## amorphous Te81Ag19 oxide
ML-r2SCAN results
remark: a learned potential made the glass
static dielectric constant: 24

## Ge2TiO4 (Fddd)
ML-r2SCAN results
shear modulus: 19 GPa

## amorphous S64Sr36 oxynitride with 16% N
ML-r2SCAN results
remark: a learned potential made the glass
formation energy: -2.3 eV/atom

## Cu2Be2GeO5 (P1), Be on Cu's site
ML-HSE06 results
remark: further charges may be stable
transition level above valence band (0/-1): 2.1 eV

## LuAl2 (Imma), (015) face
ML-r2SCAN results
surface energy: 1.4 J/m2

## Li2Ti2P2S11 (Pnma), (101) surface, from the bulk band edges
ML-r2SCAN+rVV10 results
ionization energy: 5.8 eV

## ScIrPtSn (F-43m), (311) face
ML-r2SCAN results
surface energy: 1.2 J/m2

## Mn8Sn8C21N21 (P-1)
ML-r2SCAN results
remark: without LO-TO splitting
top optical phonon: 2330 cm-1

## amorphous Ge6Te94 (at.%)
ML-r2SCAN with HSE06's shift results
remark: a learned potential made the glass; this method failed a lab check
predicted Tauc gap: 0.5 eV

## Ag8Pb2O7(O2) (P1), (101) face
ML-r2SCAN results
surface energy: 0.6 J/m2

## CaAlPb (P63mc), (10-12) face
ML-BEEF-vdW, on RPBE's structures results
adsorption energy of Cl by BEEF-vdW: -2.2 eV

## In3Fe5O12 (Ia-3d), Cr incorporated on the In sublattice (Cr_{In}), optimal growth conditions for forming the defect
ML-r2SCAN with HSE06 band edges results
remark: further charges may be stable
formation energy with Fermi level in mid gap: 1.0 eV

## HfCrO4 (Fdd2)
ML-HSE06 results
predicted band gap: 1.9 eV

## LiAgI2 (P3m1)
ML-r2SCAN+rVV10 results
mean electron mass: 0.3 m_e

## film of W(110) on MgAl2O4(001) (spinel type)
ML-r2SCAN+rVV10 with HSE06 band edges results
electron barrier: 3.1 eV

## NiAl(110) contact to Xe(110)
ML-r2SCAN+rVV10 with HSE06 band edges results
remark: this method failed a lab check
electron barrier: 3.6 eV

## Sr3In2P4 (Pnnm), (001) surface, from the bulk band edges
ML-r2SCAN results
ionization energy: 3.5 eV

## ZnLa2O4 (P3m1)
ML-HSE06 results
energy of formation: -2.9 eV/atom

## Ba0.5Sr0.5TiO3/PbTiO3 heterostructure grown on K0.5Ag0.5TaO3(001)
an ML model of a dielectric-dependent hybrid with spin–orbit coupling results
remark: this method failed a lab check
electron barrier from the first layer into the second: 0.0 eV

## Sr2MgPt (R3m), neutral Pt vacancy (V_{Pt}), in the platinum-rich limit
ML-r2SCAN results
defect formation energy: 2.4 eV

## Cs2NdTbTe4 (P2/m)
ML-HSE06+D3 results
energy of formation: -1.6 eV/atom

## Ba2Sn3O8 (C2/m), Br incorporated on the O sublattice (Br_{O}), optimal growth conditions for forming the defect
ML-r2SCAN with HSE06 band edges results
remark: further charges may be stable
formation energy with Fermi level in mid gap: 0.7 eV

## MgB4(101) covered by Al(100)
ML-r2SCAN+rVV10 results
remark: this method failed a lab check
work of separation: 2.0 J/m²

## PdCoO2 in contact with 3C-SiC(100)
ML-r2SCAN with HSE06 band edges results
remark: this method failed a lab check
electron barrier: 0.3 eV